Estimates, from a fitted model

For each compound: ML-estimated lattice constant c [Å]; ML-estimated volume per atom [Å³]; ML-estimated coefficient of linear thermal expansion [×10⁻⁶ K⁻¹]; ML-estimated Young's modulus [GPa]; ML-estimated thermal conductivity [W/(m K)]
K2Zn3SnSb4 (P-3m1, no. 164): 10.8 29.4 22.9 32 1.30
L10 CdPt: 3.78 16.61 13.8 130 157
P63/mmc Sr2Be3In: 11.8 22.5 15.2 73 10.9
RbZn(NO2)3 (R3, no. 146): 9.6 13.64 26.9 39 1.42
YGa8Pd3 (R-3m, no. 166): 12.1 16.69 15.7 120 22.6
P63mc YbCuSb: 7.1 21.9 15.2 90 2.46
Cr2Sb2O9 (P41212, no. 92): 7.4 11.88 7.5 170 6.7
I4/mmm PtPd2As4: 11.0 17.47 11.9 110 10.3